Surrogate-model predictions:

SrZr0.25Hf0.75O3/SrSnO3 on SrTiO3(001) by an ML model of a dielectric-dependent hybrid with spin–orbit coupling (remark: this method failed a lab check) => electron barrier from the first layer into the second -1.87 eV
Mo2Se3S in R3m, temperature: 300 by ML-r²SCAN+rVV10 => mean lattice thermal conductivity with one isotope of each element at 300 K by the Boltzmann equation in r2SCAN 44 W/(m K)
a-Ge<sub>27</sub>Sb<sub>6</sub>Te<sub>55</sub>Se<sub>12</sub> by ML-r²SCAN+rVV10 (remark: a learned potential made the glass) => Young's modulus 20.6 GPa
Zr<sub>3</sub>O in P6<sub>2</sub>22 by ML-GGA-PBEsol => phonon-limited resistivity at 300 K 105 μΩ cm
Ba<sub>7</sub>Fe<sub>8</sub>PdAs<sub>16</sub>O<sub>44</sub> in Pm by ML-r²SCAN+U (remark: without LO-TO splitting) => top optical phonon 849 cm-1
YCu<sub>2</sub>GaSi in I4mm by ML-r²SCAN => predicted band gap 0.00 eV
V<sub>2</sub>Cr<sub>7</sub>Ga<sub>3</sub>C<sub>2</sub> in P4<sub>1</sub>22 by ML-r²SCAN => energy of formation -0.14 eV/atom
Sr<sub>3</sub>Pt<sub>2</sub>O<sub>7</sub> in Cmc2<sub>1</sub>, Sr self-interstitial by ML-r²SCAN with HSE06 band edges (remark: further charges may be stable) => transition level above valence band (+1/0) 1.62 eV
InP<sub>0.8125</sub>As<sub>0.1875</sub>/AlSb heterostructure, (001) orientation, at the in-plane lattice constant of GaSb by ML-HSE06 with spin–orbit coupling (remark: this method failed a lab check) => hole barrier from the first layer into the second -0.39 eV
rhombohedral In<sub>6</sub>WO<sub>12</sub>(11-20)/cuprite Cu<sub>2</sub>O(110) heterojunction, coincidence cell 2 by ML-r²SCAN+rVV10 with HSE06 band edges => valence offset (film less substrate) -2.19 eV
Mn5Sn4 in I4/mmm, (101) surface by ML-r²SCAN => work function 4.34 eV
Nb<sub>3</sub>Se<sub>4</sub>S<sub>2</sub> in C2/m by ML-r²SCAN+D4 => shear modulus 25.7 GPa
K<sub>3</sub>TiF<sub>8</sub> in Cmcm by ML-HSE => electronic permittivity 2.10
Sr<sub>2</sub>PaCuF<sub>13</sub> in P-1 by ML-HSE => predicted band gap 2.49 eV
Mg7ZnS8 in F-43m, neutral Mg vacancy, Mg-rich by ML-r²SCAN+rVV10 => defect formation energy 6.46 eV
monolayer ZrS<sub>2</sub> contacted by Ag(100) by ML-r²SCAN+rVV10 => unrelaxed work of separation 0.88 J/m²